# Learned estimates of DFT results for real and hypothetical materials (not simulated directly)

ML-DFT (r2SCAN) run on GaNb4C2 (space group R-3m) finished: bulk modulus = 204 GPa
ML-DFT (r2SCAN) run on Al2In2Ga3Au5 (space group P-6m2) finished: shear modulus = 26 GPa
an ML model of a dielectric-dependent hybrid + spin-orbit coupling run on β-Ga1.75In0.25O3/β-AlGaO3 grown on β-In0.25Ga1.75O3(001) (remark: this method failed a lab check) finished: hole barrier from the first layer into the second = 0.1 eV
ML-DFT (r2SCAN) run on In5CsS8 (space group C2/m) finished: electronic permittivity by r2SCAN = 6.3
ML-DFT (r2SCAN) run on Pt7Pd3Mn2 (space group Fmmm) finished: plasma frequency = 4.1 eV
ML-DFT (r2SCAN) run on Cd3Ba5 (space group I4/mmm) finished: shear modulus = 9 GPa
ML-DFT (r2SCAN) run on SiBCP (space group Pmn21) (remark: without LO-TO splitting) finished: highest zone-center phonon frequency = 921 cm⁻¹
ML-r2SCAN+rVV10 with HSE06 band edges run on InCd2AgSe4 (space group I-42m), nickel substituting for indium, under the most favorable growth conditions for the defect (remark: further charges may be stable) finished: formation energy with Fermi level in mid gap = 1.1 eV
ML-r2SCAN+rVV10 run on single-layer HfS2 in contact with Td-WTe2 finished: unrelaxed work of separation = 0.3 J/m²
ML-r2SCAN+rVV10 run on BeAlAsS (space group Cm) finished: shear modulus = 52 GPa
ML-DFT (r2SCAN) run on AuBiF6 (space group P41212) finished: shear modulus = 13 GPa
ML-r2SCAN with hybrid band edges run on Nb0.8As0.2O2.5/4H-SiC (remark: a learned potential made the glass; this method failed a lab check) finished: electron barrier = 0.0 eV